Estimates from a network trained on simulations for materials that may not exist (not first-principles results).

Task: estimate the ML-HSE06 + spin-orbit coupling result for Al0.5625Ga0.4375N/In0.1875Al0.3125Ga0.5N on Al0.1875Ga0.8125N(0001) (remark: this method failed a lab check).
Answer: CBO (In<sub>0.1875</sub>Al<sub>0.3125</sub>Ga<sub>0.5</sub>N relative to Al<sub>0.5625</sub>Ga<sub>0.4375</sub>N) -0.86 eV

Q: What does ML-r2SCAN meta-GGA give for GaHfNO (space group Pca2<sub>1</sub>)?
A: The free-carrier plasma frequency is 2.84 eV.